Source of all values: a machine-learned model estimating the named method's output, not calculations or measurements. Some random noise has been added.

At the estimated r2SCAN meta-GGA level, the dopant segregation energy (best interface site relative to the semiconductor interior, negative if the interface is preferred) for B substituting for Si at the ZrVSi/Si (110) interface (remark: an idealized interface) is about -1.1 eV.
Method: estimated r2SCAN meta-GGA; property: segregation energy (best interface site versus semiconductor bulk, negative values favour pile-up); structure: an interstitial Pd atom placed at the a-La0.6Al0.4O1.5-on-Ge (001) interface (remark: an idealized interface; a learned potential made the glass); value: -0.5 eV.
Result for Ge on a host lattice site at the plane of contact between TiRh3 (relaxed from COD 1537861) and Si (001) (remark: an idealized interface), estimated r2SCAN meta-GGA level, segregation energy (minimum dopant energy over interface sites minus its energy within the semiconductor): -0.1 eV.
If you need the dopant segregation energy (positive if the dopant prefers the semiconductor interior to every interface site) for Mg on a host lattice site at the junction of TaGe2 (CrSi2 type) and Si (110) (remark: an idealized interface), estimated r2SCAN meta-GGA gives -2.9 eV.
If you need the energy of segregation (dopant at the optimal interface site minus dopant in the semiconductor) for the Sc interstitial at the buried interface of a-SnO2-covered Si (001) (remark: an idealized interface; a learned potential made the glass), estimated r2SCAN meta-GGA gives -4.9 eV.
The segregation energy (energy change on moving the dopant from inside the semiconductor to its most stable interface site) obtained with estimated r2SCAN meta-GGA for the SrSi/Ge (001) interface with Sn on a host lattice site (remark: an idealized interface) is about -0.4 eV.
Estimated r2SCAN meta-GGA | an interface between Ti2Ga3 and Si (001) containing Al at an interstitial site (remark: an idealized interface) | dopant segregation energy (best interface site relative to the semiconductor interior, negative if the interface is preferred) | -2.5 eV
With the estimated r2SCAN meta-GGA functional, the segregation energy for a single N atom replacing Ge at the interface of Ge (001) with an overlayer of CaSi (remark: an idealized interface) works out to -3.56 eV.
With estimated r2SCAN meta-GGA, the interfacial segregation energy for As substituting for Si at the interface of Hf5Ge3 on SiGe (001) (remark: an idealized interface) is -1.45 eV.
For the interface segregation energy (referenced to the dopant inside the semiconductor, negative if the best interface site attracts it) of Bi at a site normally held by Ge at the interface of Ge (001) with an overlayer of PdSi (remark: an idealized interface), estimated r2SCAN meta-GGA yields -0.70 eV.
For reference, the estimated r2SCAN meta-GGA best-site segregation energy for Se occupying one Si site at the interface of Si (110) with an overlayer of VN (remark: an idealized interface) is -0.82 eV.
What does estimated r2SCAN meta-GGA give for the segregation energy (energy change on moving the dopant from inside the semiconductor to its most stable interface site) of Eu on SiGe (001) with a single Cr interstitial at the interface (remark: an idealized interface)? -2.7 eV.
Density functional theory with estimated r2SCAN meta-GGA puts the energy of segregation (dopant at the optimal interface site minus dopant in the semiconductor) for the Sb-on-Si substitution at the interface that Si (001) forms with a-HfSiO4 (remark: an idealized interface; a learned potential made the glass) at -0.17 eV.
In this work, the solute segregation energy (energy with the dopant at its preferred interface site less that with it in the semiconductor) for a single Ti interstitial at the interface of Sn on Si (001) (remark: an idealized interface) at the estimated r2SCAN meta-GGA level is -1.2 eV.
According to estimated r2SCAN meta-GGA, the segregation energy (best interface site versus semiconductor bulk, negative values favour pile-up) for C on the Si sublattice at the buried interface of Ta5Si3-covered Si (111) (remark: an idealized interface) equals -0.4 eV.
Modelling substitutional Sb sitting between the Rh film and the Si (001) surface (remark: an idealized interface) with estimated r2SCAN meta-GGA, one finds that the segregation energy (best interface site versus semiconductor bulk, negative values favour pile-up) is about -0.81 eV.
If estimated r2SCAN meta-GGA is used for interstitial Zn at the Ge (111) face beneath a layer of Hf5Ge3 (remark: an idealized interface), the resulting segregation energy (final minus initial energy as the dopant leaves the semiconductor interior for the best interface site) is -1.4 eV.
Q: What is the estimated r2SCAN meta-GGA interfacial dopant segregation energy for ScSi on Ge (110) with a single P atom replacing Ge at the interface (remark: an idealized interface)? A: -1.6 eV.
